Surrogate-model predictions

- zinc-blende ZnSe, interstitial Zr atom [0]: ML-estimated HSE06 migration enthalpy 1.25 eV
- HfO2 (Pca21), diffusing W interstitials [0], polar orthorhombic: ML-r2SCAN migration energy 2.17 eV
- SiC, N on C moving with a neighbouring V_C in charge state +1, 4H: ML-estimated r2SCAN migration barrier 4.07 eV
- YOF (R-3m), migration of interstitial As, rhombohedral, charge -1: ML-r2SCAN hopping barrier for long-range diffusion 1.15 eV
- rutile TiO2, Ti-site Lu with an adjacent Ti vacancy, q = -5: ML-predicted r2SCAN migration barrier 2.2 eV
- C, Ba(C) diffusing via V(C), q = 0, diamond-cubic: estimated r2SCAN migration energy 9.37 eV
- ZrO2, Lu interstitial with charge +3, monoclinic: estimated r2SCAN migration enthalpy 2.09 eV
- wurtzite AlN, +2 state of the interstitial O atom: ML-estimated r2SCAN migration enthalpy 2.33 eV
- La2O3 (P-3m1), +2 state of Si_i, hexagonal: ML-HSE06 activation energy for migration 1.6 eV
- Al2O3 (C2/m), Cu on interstitial sites with charge +2, θ-phase: ML-predicted r2SCAN migration barrier 0.29 eV
- bixbyite Y2O3, interstitial Mg, q = 0: ML-r2SCAN kinetic barrier to long-range diffusion 0.95 eV
- YF3 (Pnma), Ga migration by the vacancy mechanism, orthorhombic, on F's site, paired with a vacancy of F, charge -1: estimated r2SCAN migration energy 1.86 eV
- SrTiO3 (I4/mcm), F(i)^+1, tetragonal: ML-estimated r2SCAN hopping barrier for long-range diffusion 1.72 eV
- ZrSiO4 (I41/amd), interstitial germanium diffusion, zircon-type, charge 0: ML-HSE06 kinetic barrier to long-range diffusion 0.39 eV
- HfSiO4 (I41/amd), interstitial Mn diffusion, zircon-type, charge +3: surrogate r2SCAN diffusion barrier 0.66 eV
- GaAs (F-43m), tungsten migration by the interstitial mechanism, zinc-blende, charge +2: surrogate r2SCAN migration barrier 1.37 eV
- fluorite CaF2, Ta(i) in charge state +5: ML-r2SCAN rate-limiting migration barrier 2.82 eV
- ZnTe (F-43m), bromine migration by the interstitial mechanism, zinc-blende, charge +1: estimated HSE06 migration enthalpy 0.75 eV
- Ga2O3, substitutional Cd on the Ga sublattice diffusing with a Ga vacancy, q = -4, β-phase: surrogate r2SCAN migration barrier 2.09 eV
- bixbyite Sc2O3, Sn on interstitial sites carrying total charge 0: ML-estimated r2SCAN migration barrier 1.19 eV
- Ge (Fd-3m), vacancy-mediated Sb diffusion, diamond-cubic, on Ge's site, paired with a vacancy of Ge, charge -1: ML-predicted r2SCAN activation energy for migration 1 eV
- zinc-blende CdTe, +1 state of interstitial F atoms: surrogate HSE06 rate-limiting migration barrier 1.33 eV
- TaC (Fm-3m), Pt migration by the vacancy mechanism, rock-salt, on Ta's site, paired with a vacancy of Ta: ML-predicted r2SCAN migration barrier 4.89 eV
- Y3Al5O12, S(i) with charge +2, garnet: surrogate r2SCAN migration energy 1.46 eV